Estimated by a model fitted to DFT

ML-HSE06 predicts that a nearest-neighbor pair of interstitial N and substitutional Ti on the C sublattice in 4H-SiC (remark: shallow levels aren't counted) has an energy of the +2/+1 transition below the conduction band bottom of 2.43 eV.

estimated HSE06 gives nitrogen substituting for oxygen next to nitrogen in place of one oxygen atom in o-HfO2 in Pca21 a neutral-state association energy of 1.35 eV.

surrogate HSE06 predicts that the Cu_i defect and the P-on-N substitution side by side in wurtzite GaN has a binding energy (positive if they attract) (P_N(0) + Cu_i(+2) → P_N–Cu_i(+2)) of 0.32 eV.

ML-predicted HSE06 gives mobile interstitial Ru with charge +2 in Ge in Fd-3m (diamond-cubic) a hopping barrier for long-range diffusion of 1.09 eV.